Estimated by a model fitted to DFT

- 4H-SiC (P63mc), Zn on C's site next to interstitial Li: ML-HSE06 pairing energy for Zn_C′ + Li_i^{•} → (Zn_C–Li_i)^{×} (> 0 is attractive) 1.31 eV
- diamond cubic Si, pair made of substitutional Ag and Cu in an interstitial position: ML-estimated HSE06 pairing energy for p-type limit, EF = Ev (> 0 is attractive) 0.45 eV
- diamond-cubic Ge, Zn–vacancy pair: estimated HSE06 pairing energy for Zn_Ge′′ + V_Ge^{×} + h⁺ → (Zn_Ge–V_Ge)′ (> 0 is attractive) 1.28 eV
- wurtzite AlN (P63mc), K on Al's site next to Ta on Al's site: ML-predicted HSE06 pairing energy for EF = Ev + Eg/2 (> 0 is attractive) 2.2 eV
- cubic Y2O3, pair made of W substituting for Y and an Y monovacancy: surrogate HSE06 pairing energy for W_Y^{•••} + V_Y′′′ → (W_Y–V_Y)^{×} (> 0 is attractive) 3.05 eV
- m-HfO2, pair made of Mo substituting for Hf and Ti substituting for Hf: estimated HSE06 pairing energy for Mo_Hf^{••} + Ti_Hf^{×} → (Mo_Hf–Ti_Hf)^{••} (> 0 is attractive) 0.17 eV
- HfZrO4 (Pc), Ta on Hf's site next to interstitial Cu, an ordered alloy: estimated HSE06 pairing energy for neutral defects (> 0 is attractive) 0.67 eV
- α-Al2O3 (R-3c), Sb on Al's site next to interstitial Ni: ML-HSE06 pairing energy for n-type limit, EF = Ec (> 0 is attractive) 1.09 eV